Surrogate-model predictions

P-3m1 BaMg2P2(10-11) covered by P6_3/mmc AuSn(10-10)
functional: estimated r2SCAN+rVV10
remark: this method failed a lab check: work of separation
work of separation: 0.9 J/m2

R-3 ZnTiO3(0001) covered by P6_3mc PbI2(0001) [4H polytype]
functional: estimated r2SCAN+rVV10
work of separation: 0.3 J/m2

P-3m1 BaMg2P2(0001) covered by R-3m LaCuO2(11-20)
functional: estimated r2SCAN+rVV10
work of separation: 0.9 J/m2